Estimated by a model fitted to DFT

Hf0.5Zr0.5O2 in hafnia's polar orthorhombic form, with Hf and Zr in alternate (001) planes, vacant Hf site paired with a K_i interstitial / ML-HSE06 (remark: shallow levels aren't counted) / ε(-1/-3) above the valence band maximum 1.76 eV
monoclinic HfO2, nearest-neighbor pair of a Cu atom at an interstitial site and a Hf vacancy / ML-predicted HSE06 (remark: shallow levels aren't counted) / position of the +2/+1 level above the VBM 0.94 eV